Machine-learning estimates for materials that may not exist.

F5 Pd1 Rb2 (No. 123); ML-r2SCAN+rVV10; estimated band gap Eg 0.98 eV
Au2 Ge4 Hf1 Mn1 Pd4 (No. 146); ML-GGA-PBEsol; estimated band gap Eg 0.00 eV
Fe3Zn3B (Pm); ML-r²SCAN; estimated band gap Eg 0.00 eV
Ba2 Ge4 Rh5 (No. 69); ML-r²SCAN; estimated band gap Eg 0.00 eV
Al1 Fe3 Rh1 Si1 (No. 10); ML-r²SCAN; estimated band gap Eg 0.00 eV
Ni4 Pt5 Sc9 (No. 123); ML-r²SCAN; estimated band gap Eg 0.00 eV
RbCuHgSiSe4 (I-4); ML-r²SCAN; estimated band gap Eg 0.76 eV
As1 P2 S12 Zr18 (No. 44); ML-r²SCAN; estimated band gap Eg 0.00 eV